Estimated by a model fitted to DFT

ML-HSE06 gives Cl_F + V_F complex [+3] in fluorite CaF2 a rate-limiting migration barrier of 1.66 eV. surrogate r2SCAN predicts that interstitial P atoms in the -1 charge state in AlAs (zinc-blende) has a migration barrier of 0.93 eV. surrogate r2SCAN gives Lu in interstitial configuration in the +3 charge state in MgO (rock-salt) a migration barrier of 3.59 eV. ML-DFT-r2SCAN predicts that migration of the vanadium interstitial in ZrSiO4 [I4_1/amd] (zircon-type, 2+ charge state) has a migration barrier of 0.94 eV. ML-HSE06 predicts that copper migration by the interstitial mechanism in SiC [P63mc] (4H, charge 0) has a migration barrier of 1.23 eV. ML-predicted HSE06 gives the interstitial Cr atom, q = 0 in BeO (wurtzite) a diffusion barrier of 1.13 eV. ML-predicted r2SCAN gives the He interstitial in charge state 0 in zinc-blende CdTe a migration barrier of 0.55 eV. ML-estimated HSE06 predicts that interstitial F with charge +1 in Sc2O3 [Ia-3] (bixbyite) has a kinetic barrier to long-range diffusion of 2.67 eV. estimated r2SCAN gives Ni_i in charge state +1 in bixbyite In2O3 a rate-limiting migration barrier of 0.75 eV. ML-r2SCAN predicts that Ba atom at an interstitial site in the +2 charge state in rhombohedral LaAlO3 has a rate-limiting migration barrier of 1.83 eV. surrogate r2SCAN gives the N interstitial in charge state +1 in Al2O3 (corundum) a kinetic barrier to long-range diffusion of 2.7 eV. ML-predicted HSE06 gives Be migration by the interstitial mechanism in GaAs [F-43m] (zinc-blende, charge 0) a long-range migration barrier of 0.88 eV. estimated HSE06 gives the -1 state of Sb atom at an interstitial site in GeO2 [P3121] (α-quartz) a migration barrier of 1.17 eV. ML-predicted r2SCAN predicts that the Ta_Pt–V_Pt complex in fcc Pt has an energy barrier for diffusion (excluding formation) of 1.49 eV. surrogate r2SCAN predicts that the -1 state of the interstitial H atom in GaN (wurtzite) has a migration barrier of 1.7 eV. ML-estimated r2SCAN predicts that migration of interstitial tantalum in MoS2 [P63/mmc] (bulk 2H, charge +3) has an activation energy for migration of 1.42 eV. estimated r2SCAN predicts that Ta atom at an interstitial site carrying total charge 0 in zinc-blende GaP has a migration barrier of 1.55 eV. estimated r2SCAN predicts that the -1 state of the Pd_C–V_C complex in C (diamond-cubic) has a hopping barrier for long-range diffusion of 7.88 eV. estimated r2SCAN predicts that the +1 state of mobile interstitial Br in YF3 [Pnma] (orthorhombic) has a migration enthalpy of 0.89 eV. ML-r2SCAN predicts that Mo on interstitial sites with charge 0 in monoclinic ZrO2 has a rate-limiting migration barrier of 2.57 eV. ML-r2SCAN predicts that Bi(i), q = 0 in Hf0.5Zr0.5O2 in hafnia's polar orthorhombic form, with Hf and Zr in alternate (001) planes has a kinetic barrier to long-range diffusion of 1.19 eV. ML-estimated r2SCAN predicts that S atom at an interstitial site carrying total charge -2 in bulk 2H-WSe2 has a hopping barrier for long-range diffusion of 1.46 eV. ML-predicted r2SCAN predicts that Br atom at an interstitial site in charge state +1 in BAs (zinc-blende) has a migration enthalpy of 1.78 eV. ML-predicted r2SCAN predicts that In(i) with charge +3 in HfO2 [Pca21] (polar orthorhombic) has an activation energy for migration of 2.02 eV.